Crystal	Theory	Remark	Ec − EF at the interface [eV]
Si (111) covered by ScIr2	ML-r2SCAN with HSE06 band edges	this method failed a lab check	0.5
H-terminated diamond (100) covered by LaPt2	ML-r2SCAN with HSE06 band edges	this method failed a lab check	3.5